Estimates, from a fitted model

Columns: ML-estimated Debye temperature Θ_D [K]; ML-estimated incompressibility [GPa]; ML-estimated heat conductivity [W/(m K)]; ML-estimated highest optical phonon frequency [cm⁻¹]; ML-estimated average volume per atom [Å³]
BeFe2MoAs2P2, 504 152 7.3 552 13.59
YPtRh, 268 163 14.4 236 17.83
VCo4Si3, 516 212 8.4 423 11.26
KCo2Sb2, 208 40.4 11.7 269 22.6
Eu2Co3B5 (europium cobalt boride) [C2], 403 118 11.3 735 12.39
Sr2BaZn2As2O2, 272 59 1.46 410 20.5
Nd-Cu-Ag-Li compound NdCu3.8Ag0.2Li [F-43m], 263 80 25.6 307 15.87
LaNbB4 (lanthanum niobium boride), 710 192 29.8 824 11.73